Surrogate-model predictions

TiAlN₂(001) [rock salt (100)] on top of NbRu(101); surrogate r2SCAN+rVV10; ideal work of separation (W_sep) 3.87 J m-2
Hf(0001) on top of Cu₂GeTe₃(101); surrogate r2SCAN+rVV10; ideal work of separation (W_sep) 2.5 J m-2
Ni(001) on CaMoO4(001) (scheelite structure); surrogate r2SCAN+rVV10 (remark: this method failed a lab check: a work of adhesion's change between two substrates); separation work 1.31 J m-2
P4/mmm FePt(100) on I4/mmm Y2BiO2(103); surrogate r2SCAN+rVV10; ideal work of separation (W_sep) 2.08 J m-2